Estimates for ideal, clean interfaces

Task: estimate the ML-r²SCAN+rVV10 result for Pnma SrH₂ (100) deposited on C2/c SrGeO₃ (111̄).
Answer: work of separation 0.82 J/m²

Task: estimate the ML-r²SCAN+rVV10 result for Pm-3m YbIn(111) on Fm-3m Ca(111).
Answer: work of separation 1.66 J/m²

Task: estimate the ML-r²SCAN+rVV10 result for P6₃mc InN (101̄0) deposited on C2/m AlNbO₄ (201̄).
Answer: work of separation 0.79 J/m²

Task: estimate the ML-r²SCAN+rVV10 result for P4₂/mnm GeO₂ (100) deposited on P4₂/nmc ZrO₂ (001).
Answer: work of separation 0.61 J/m²

Q: What does ML-r²SCAN+rVV10 give for Pnma GdScO3(100) on F-43m GaP(110)?
A: The work of separation is 1.43 J/m².

Task: estimate the ML-r²SCAN+rVV10 result for Fm3̄m YP (100) deposited on Fd3̄m MgAl₂O₄ (100) (remark: this method failed a lab check: work of separation).
Answer: work of separation 1.88 J/m²

Q: What does ML-r²SCAN+rVV10 give for Fd3̄m ZrW₂ (110) deposited on I4̄2d CuInS₂ (110) (remark: this method failed a lab check: work of separation)?
A: The work of separation is 3.28 J/m².

Q: What does ML-r²SCAN+rVV10 give for F-43m GaSb(110) on P63/mmc K3Bi(0001)?
A: The work of separation is 0.35 J/m².

Task: estimate the ML-r²SCAN+rVV10 result for Pm3̄m LaB₆ (111) deposited on Pm3̄m LuMg (111).
Answer: work of separation 2.03 J/m²

Q: What does ML-r²SCAN+rVV10 give for Cmcm TlI(001) on I-42d CuGaSe2(110)?
A: The work of separation is 0.42 J/m².

Q: What does ML-r²SCAN+rVV10 give for Fm-3m GeTe(110) on I4/mmm Bi2O2Se(103)?
A: The work of separation is 0.61 J/m².

Q: What does ML-r²SCAN+rVV10 give for P6₃/mmc Nb₂AlC (0001) deposited on F4̄3m BP (110) (remark: this method failed a lab check: work of separation)?
A: The work of separation is 3.59 J/m².

Q: What does ML-r²SCAN+rVV10 give for P-6m2 MoP(10-11) on P-6m2 NbN(10-10)?
A: The work of separation is 2.63 J/m².

Q: What does ML-r²SCAN+rVV10 give for Pm3̄m ScPd₃ (100) deposited on I4̄ ZnIn₂Se₄ (001) (remark: this method failed a lab check: work of separation)?
A: The work of separation is 2.14 J/m².

Q: What does ML-r²SCAN+rVV10 give for Pm3̄n V₃Si (100) deposited on Fm3̄m ThGe (100)?
A: The work of separation is 2.66 J/m².

Q: What does ML-r²SCAN+rVV10 give for P6₃/mmc PdTe (101̄0) deposited on I4̄2d CuGaSe₂ (101) (remark: this method failed a lab check: work of separation)?
A: The work of separation is 0.46 J/m².

Task: estimate the ML-r²SCAN+rVV10 result for Pm3̄n Mo₃Ge (100) deposited on Im3̄m Ta (100).
Answer: work of separation 4.8 J/m²

Q: What does ML-r²SCAN+rVV10 give for a Na (110)/MnP-type NiGe (210) stack (remark: this method has passed no lab check, and failed one on pairs that react)?
A: The work of separation is 1.45 J/m².

Q: What does ML-r²SCAN+rVV10 give for Pm3̄m HoTl (110) deposited on P6̄m2 WC (112̄0)?
A: The work of separation is 3.57 J/m².

Q: What does ML-r²SCAN+rVV10 give for Fm-3m Pb(111) on Pbcn Mo2C(101)?
A: The work of separation is 2.39 J/m².

Q: What does ML-r²SCAN+rVV10 give for I41/amd YSi2(001) on Fm-3m CaSe(100) (remark: this method failed a lab check: work of separation)?
A: The work of separation is 0.52 J/m².

Q: What does ML-r²SCAN+rVV10 give for I4/m Nb5Se4(110) on Pm-3m SrTl(110)?
A: The work of separation is 1.13 J/m².

Task: estimate the ML-r²SCAN+rVV10 result for an Ag (001)/fluorite-type CaF₂ (110) stack (remark: this method failed a lab check: a work of adhesion's change between two substrates).
Answer: work of separation 0.52 J/m²

Q: What does ML-r²SCAN+rVV10 give for P6₃/mmc Ti₂InN (0001) deposited on Fd3̄m ZnRh₂O₄ (111) (remark: this method failed a lab check: work of separation)?
A: The work of separation is 4.04 J/m².